ML estimates (not calculations)

ML-r²SCAN+rVV10 run on cubic ZnSe(100) deposited on orthorhombic LaYO₃(001), fit 2 (remark: this method failed a lab check) finished: work of separation per unit area = 1.16 J/m²
ML-r²SCAN, without spin-orbit coupling, over all directions run on Li₃Zn₂Be₂Al₃Se₁₀ in I-42d finished: m_e* = 0.28 m₀
ML-DFT-PBEsol run on TiWC in R3m finished: K_0 = 259 GPa
ML-DFT-HSE06 run on CdYIO₆ in P-31c finished: predicted VBM–CBM gap = 3.81 eV
ML-HSE06 + SOC run on Si₀.₀₆₂₅Ge₀.₉₃₇₅/Si heterostructure on Ge(001) (remark: this method failed a lab check) finished: barrier height for electrons going from Si₀.₀₆₂₅Ge₀.₉₃₇₅ to Si = -0.79 eV
ML-DFT-r2SCAN run on In₄SbV₂Se in P2/m finished: predicted VBM–CBM gap = 0.00 eV
ML-DFT-r2SCAN run on amorphous Fe82Ta8Ni10 (remark: a learned potential made the glass) finished: mass per unit volume = 8.89 g/cc
ML-HSE06 + SOC run on In₀.₆₂₅Al₀.₂₅Ga₀.₁₂₅As/GaAs₀.₀₆₂₅Sb₀.₉₃₇₅ heterostructure on InP(110) (remark: this method failed a lab check) finished: barrier height for electrons going from In₀.₆₂₅Al₀.₂₅Ga₀.₁₂₅As to GaAs₀.₀₆₂₅Sb₀.₉₃₇₅ = 0.49 eV
ML-r²SCAN+rVV10 run on CsYSnTe₃ in P2₁/m, temperature: 300 finished: κ_L (avg., isotopically pure, 300 K, r2SCAN-BTE) = 0.90 W/(m·K)
ML-r²SCAN with HSE06 band edges run on La2Sb on Si(001), with segregated Al (remark: this method failed a lab check) finished: φ_Bn = 0.23 eV
ML-DFT-r2SCAN run on PdRh₃In₂ in P-3m1 finished: K_0 = 184 GPa
ML-r²SCAN+rVV10 with HSE06 band edges run on 1L-SnO supported on Sn(100) (remark: this method failed a lab check) finished: φ_Bn = 1.79 eV
ML-HSE06 on a learned potential's paths run on Al₅C₃N in P6₃mc, interstitial Al (Alᵢ) diffusion, ion charge: 3, path: the easiest finished: activation barrier for hopping = 0.75 eV
ML-r²SCAN+rVV10 run on P₁₉Te₈₁ glass (remark: a learned potential made the glass) finished: mass per unit volume = 5.34 g/cc
ML-r²SCAN+rVV10 with HSE06 band edges run on α-GaGeTe(0001) covered by cubic PbSe(110) finished: barrier height for holes going from PbSe to GaGeTe = 0.07 eV
ML-r²SCAN+rVV10 run on Hf₀.₄₅Pb₀.₃₁Ti₀.₂₄O₁.₆₉ glass (remark: a learned potential made the glass) finished: mass per unit volume = 7.91 g/cc